{"formula": "CuAg2Te2PPd9", "sg": "Pmmm, No. 47", "xc": "ML-r2SCAN meta-GGA", "electron-phonon resistivity at 300 K [μΩ-cm]": 33.0}
{"formula": "La3Mg7Tl4", "sg": "C2/m, No. 12", "xc": "ML-r2SCAN meta-GGA", "electron-phonon resistivity at 300 K [μΩ-cm]": 61}
{"formula": "Ba3Mg4Si4", "sg": "Immm, No. 71", "xc": "ML-r2SCAN meta-GGA", "electron-phonon resistivity at 300 K [μΩ-cm]": 106}
{"formula": "HoFe2Cu2", "sg": "I4/mmm", "xc": "ML-r2SCAN meta-GGA", "electron-phonon resistivity at 300 K [μΩ-cm]": 18.2}
{"formula": "In3Co2Sn12Mo", "sg": "Pmma, No. 51", "xc": "ML-PBEsol + spin-orbit coupling", "electron-phonon resistivity at 300 K [μΩ-cm]": 82}
{"formula": "Y3Pd2Ge3", "sg": "Cmcm", "xc": "ML-r2SCAN meta-GGA", "electron-phonon resistivity at 300 K [μΩ-cm]": 51}
{"formula": "Ta13Si3", "sg": "Pm-3m, No. 221", "xc": "ML-DFT (PBEsol)", "electron-phonon resistivity at 300 K [μΩ-cm]": 93}
{"formula": "Rh3Ir5", "sg": "P4/mmm, No. 123", "xc": "ML-r2SCAN meta-GGA", "electron-phonon resistivity at 300 K [μΩ-cm]": 7.3}
{"formula": "Ba2Au6ZnAl", "sg": "R-3m, No. 166", "xc": "ML-r2SCAN meta-GGA", "electron-phonon resistivity at 300 K [μΩ-cm]": 47}
{"formula": "CaPrFe8P2Se2", "sg": "P42/mnm, No. 136", "xc": "ML-r2SCAN meta-GGA", "electron-phonon resistivity at 300 K [μΩ-cm]": 72}
{"formula": "In2S", "sg": "P-3m1", "xc": "ML-PBEsol + spin-orbit coupling", "electron-phonon resistivity at 300 K [μΩ-cm]": 34.0}
{"formula": "Sc5SiPo4", "sg": "I4/m, No. 87", "xc": "ML-r2SCAN meta-GGA", "electron-phonon resistivity at 300 K [μΩ-cm]": 49}
{"formula": "W2CuSn", "sg": "F-43m, No. 216", "xc": "ML-PBEsol + spin-orbit coupling", "electron-phonon resistivity at 300 K [μΩ-cm]": 37.0}
{"formula": "FeCo4Pt2Ga", "sg": "P4/nmm, No. 129", "xc": "ML-r2SCAN meta-GGA", "electron-phonon resistivity at 300 K [μΩ-cm]": 8.5}
{"formula": "MgPt2Al9", "sg": "P6/mmm, No. 191", "xc": "ML-r2SCAN meta-GGA", "electron-phonon resistivity at 300 K [μΩ-cm]": 22.3}
{"formula": "YSc3Ga5Ag2", "sg": "Ia-3, No. 206", "xc": "ML-DFT (PBEsol)", "electron-phonon resistivity at 300 K [μΩ-cm]": 53}